Approximate values: calculated results with some random noise added.

The upper limit on E_mig for 3D diffusion that approximate r2SCAN assigns to Cl_{i} diffusion in aluminum(III) oxide (C2/m, θ-phase, q=+1) is about 2.9 eV.
For a system consisting of K migration by the interstitial mechanism in HfO2 (Pca21, polar orthorhombic, charge +1), the approximate r2SCAN (0 1 0) in-plane migration barrier (upper bound) is about 1.09 eV.
Method: approximate r2SCAN; property: upper limit on E_mig for 3D diffusion; structure: W_{i} diffusion in titanium(IV) oxide (P4_2/mnm, rutile, q=+6); value: 2.13 eV.
Using approximate r2SCAN, we find that the upper limit on E_mig for 3D diffusion for La migration by the vacancy mechanism in SnO2 (P42/mnm, rutile, on Sn's site, paired with a vacancy of Sn, charge -5) (remark: The guest and the vacancy have formal charges of one sign, so they may repel, and be kept together only by the definition) is 3.95 eV.
The table lists the approximate r2SCAN upper limit on E_mig for 3D diffusion for Zn_{i} diffusion in gallium sesquioxide (C2/m, β-phase, q=+2) as about 1.09 eV.
The value we adopt for the approximate r2SCAN upper limit on E_mig for 3D diffusion of O migration by the vacancy mechanism in MoS2 (P63/mmc, bulk 2H, on S's site, paired with a vacancy of S, charge 0) (remark: At the highest saddle the closed shell isn't the lowest electronic state; If the spin changes on the way, to 2 unpaired electrons, the barrier in r2SCAN could be as low as 2.74 eV; If the spin changes on the way, to 2 unpaired electrons, the barrier in HSE06 could be as low as 2.54 eV) is about 5.44 eV.
If you need the upper limit on E_mig for 3D diffusion for Cr_{i} diffusion in zirconium(IV) oxide (P2_1/c, monoclinic, q=+3, unpaired electrons: 3), approximate r2SCAN gives about 2.69 eV.
With exchange and correlation described by approximate r2SCAN, the upper limit on E_mig for 3D diffusion for Li_{i} diffusion in yttrium(III) fluoride (Pnma, orthorhombic, q=+1) is 1.66 eV.
For V_{O}-mediated C_{O} diffusion in lithium metatantalate (R3c, rhombohedral, q=0) (remark: The lowest form's or the saddle's largest moves, in the smaller cell and then in HSE06, add up to over 0.8 Å, so HSE06's value is less sure), the approximate r2SCAN upper limit on E_mig for 3D diffusion is about 1.9 eV.
As for F_{i} diffusion in ordered In0.5Ga0.5As (P-4m2, ordered zinc-blende, q=-1) (remark: The lowest form's or the saddle's largest moves, in the smaller cell and then in HSE06, add up to over 0.8 Å, so HSE06's value is less sure), the upper limit on E_mig for 3D diffusion with approximate r2SCAN comes out at about 1.6 eV.
We consider Pt_{i} diffusion in hafnium(IV) silicate (I4_1/amd, zircon-type, q=+2), for which the approximate r2SCAN upper limit on E_mig for 3D diffusion is 2.80 eV.
For Ti migration by the interstitial mechanism in HfO2 (Pca21, polar orthorhombic, charge +2, unpaired electrons: 2) (remark: r2SCAN's barrier changed by +0.40 eV from the smaller supercell to the larger, so it may not be converged in the cell's size; If the spin changes on the way, to 0 unpaired electrons, the barrier in r2SCAN could be as low as 2.57 eV), we find the approximate r2SCAN (0 1 0) in-plane migration barrier (upper bound) to be 3.62 eV.
With exchange and correlation described by approximate r2SCAN, the upper limit on E_mig for 3D diffusion for interstitial vanadium diffusion in lanthanum sesquioxide (P-3m1, hexagonal, q=+2, unpaired electrons: 3) (remark: The lowest form's or the saddle's largest moves, in the smaller cell and then in HSE06, add up to over 0.8 Å, so HSE06's value is less sure) is about 3.17 eV.
For a system consisting of Br_{i} diffusion in silicon(IV) oxide (P3_221, α-quartz, q=-1) (remark: The lowest form's or the saddle's largest moves, in the smaller cell and then in HSE06, add up to over 0.8 Å, so HSE06's value is less sure), the approximate r2SCAN upper limit on E_mig for 3D diffusion is 1.21 eV.
Property: (1 0 0) in-plane migration barrier (upper bound); system: V_{Ni}-mediated Zn_{Ni} diffusion in nickel monosilicide (Pnma, orthorhombic); approximate r2SCAN value: 2.89 eV.
Checked the approximate r2SCAN upper limit on E_mig for 3D diffusion for Hf migration by the interstitial mechanism in GaN (P63mc, wurtzite, charge +4) (remark: In r2SCAN a form with the displaced host atom further from the guest, or the host further rearranged, lies up to 0.2 eV below the lowest compact form) and got about 1.89 eV.
In approximate r2SCAN, the (1 0 0) in-plane migration barrier (upper bound) associated with Ge_{i} diffusion in disilicon dinitride oxide (Cmc2_1, orthorhombic, q=0) is about 3.94 eV.
